These calculated values have been blurred a little, so none is exact.

Approximate HSE06 hybrid DFT migration barrier (in all three dimensions) for Be diffusing interstitially in zinc-blende ZnS (F4̄3m, +2 charge state): about 1.20 eV.
The value we adopt for the approximate r2SCAN meta-GGA solute-vacancy binding energy (positive if they attract) of vacancy-assisted diffusion of substitutional Mg on Au sites in Au is about 0.08 eV.
In this work, the hole barrier from the lower sheet into the upper for a vertical palladium diselenide/In2Se3-oct heterostructure of monolayers (remark: this method failed a lab check: barrier for holes) at the approximate r2SCAN+rVV10 with HSE06 band edges level is -1.08 eV.
Turning to a pair made of a C atom occupying an O lattice site and a H interstitial in monoclinic HfO₂ (remark: C_O–H_i(+5) may not be converged), the approximate HSE06 hybrid DFT metastable transition level below conduction band (+5/+4) amounts to 2.80 eV.
Within approximate HSE06 + spin-orbit coupling, the electron barrier from the first layer into the second for the junction between AlAs₀.₃₇₅Sb₀.₆₂₅ and InAs₀.₅₆₂₅Sb₀.₄₃₇₅ (substrate: GaSb(001)) (remark: a layer has next to no gap) comes to -0.78 eV.
Next is a vertical ZrSeS/Mo₀.₅W₀.₅Se₂ heterostructure of monolayers (remark: this method failed a lab check: barrier for holes), where approximate r2SCAN+rVV10 with HSE06 band edges puts the hole barrier from the lower sheet into the upper at 0.7 eV.
Using approximate HSE06 hybrid DFT, we find that the segregation energy (from the interior of Si) for Sb in place of Ge or Si at the interface of Si on Si0.75Ge0.25(001) (1.66×10¹⁴ per cm²) (remark: the alloy is an ordered stand-in) is about 0.02 eV.
Approximate HSE06 hybrid DFT binding energy (positive if they attract) (between neutral defects) for Al on C's site next to interstitial H in C (Fd-3m): 2.99 eV.
If you need the hole barrier from the first layer into the second for the junction between Al₀.₄₃₇₅Ga₀.₅₆₂₅As and germanium (substrate: GaAs(110)), approximate HSE06 + spin-orbit coupling gives -0.9 eV.
Entry for a vertical lanthanum oxychloride/tin disulfide heterostructure of monolayers: approximate r2SCAN+rVV10 with HSE06 band edges electron barrier from the lower sheet into the upper = about 2.63 eV.
Going by approximate r2SCAN+rVV10 with HSE06 band edges, the valence offset (film less substrate) for orthorhombic zirconia(100) on orthorhombic strontium carbonate (101) should be about 0.54 eV.
At the approximate r2SCAN meta-GGA level, the top of the highest hop in which the guest moves for vacancy-assisted diffusion of substitutional Cl on S sites in zinc-blende ZnS (F4̄3m, +3 charge state) (remark: The guest and the vacancy have formal charges of one sign, so they may repel, and be kept together only by the definition) is about 0.68 eV.
The entry for triclinic magnesium pyrovanadate (001) on cubic lead selenide (110) records the approximate r2SCAN+rVV10 with HSE06 band edges valence offset (film less substrate) as -3.61 eV.
We report the approximate HSE06 hybrid DFT binding energy (positive if they attract) (between neutral defects) for a pair made of a Zr atom occupying a Sc lattice site and a H interstitial in C-type Sc₂O₃ as about 3.57 eV.
